Estimates, from a fitted model

For each compound: ML-estimated in-plane lattice constant [Å]; ML-estimated formation enthalpy [eV/atom]; ML-estimated melting point [K]; ML-estimated thermal conductivity k [W/(m K)]
hexagonal SmKTe2 [P63/mmc], 4.512 -1.6 1534 1.72
PrAlGa0.02Ge0.98 [I41md], 4.279 -0.75 1666 2.98
rhombohedral MgPtF6 [R-3], 5.026 -2.4 946 3.46
cubic Li6AsSe5I [F-43m], 9.78 -1.0 949 1.08
tetragonal Fe2.1Ni0.9P [I-4], 9.43 -0.41 1345 6.8
Fe2BAs3O12 [P63/m], 7.34 -1.7 1160 4.84
cubic TmNi3C [Pm-3m], 4.033 -0.42 1574 12.1
tetragonal Hf3Ir5In2 [P4/mbm], 7.68 -0.79 2321 15.1
Al0.92In0.08N [P63mc], 3.610 -1.5 2424 22.5
TaGa(NiS3)2 [R3m], 6.84 -0.8 1380 2.42
cubic AlPtVFeNi [Pm-3m], 4.000 -0.46 1467 6.1
tetragonal LaSeClO3 [P4/nmm], 6.72 -2.4 1185 1.75
Sr2Co12P7 [P-6], 9.05 -0.68 1589 3.43
hexagonal BW6Cl18 [P-62c], 11.37 -1.0 603 1.31
tetragonal YbSe2 [P4/nmm], 4.379 -1.6 1604 5.3
cubic Gd3Al2Ga3O12 [Ia-3d], 12.23 -3.2 2057 5.0
Ag2Si15S19 [R-3c], 10.58 -0.56 1017 1.65
HgAsS [P213], 7.13 -0.16 675 0.94
Cu3NbS3.94Se0.06 [P-43m], 5.517 -0.72 1402 3.87
cubic LiSn2Ge [Fm-3m], 6.60 -0.18 593 35.0
tetragonal BaLaFe0.4Sc0.6CuO5.49 [P4/mmm], 3.913 -2.7 1776 2.79
rhombohedral Na0.3CdPd0.7F6 [R-3], 7.23 -1.8 756 1.71
Gd0.4La0.6H [Pm-3m], 4.223 -0.59 1330 13.6
hexagonal GdV6Ge6 [P6/mmm], 5.397 -0.46 1832 5.1
cubic MnCu [Pm-3m], 3.048 -0.02 1324 47.8
hexagonal Ba5V3ClTe12 [P63/m], 12.49 -1.2 1239 0.51
Ge0.95Si0.05O2 [P42/mnm], 4.453 -2.0 1608 36.8
cubic Pt0.96Sn0.04 [Fm-3m], 5.249 -0.01 1873 38.8
tetragonal Ho26Co8Al9 [P4/mbm], 9.82 -0.36 1137 1.20
tetragonal Bi5Tb2 [P4/mbm], 6.76 -0.59 1097 11.3
CdRe3Cl7 [Pn-3], 11.55 -0.80 700 1.23
ScRh2 [Fd-3m], 7.28 -0.65 1937 21.7